# Predictions of a model fitted to DFT for possibly hypothetical materials (not calculations)

compound	symmetry	functional	estimated energy gap [eV]
In3La3PaS8	P-1	ML-r²SCAN+rVV10	0.55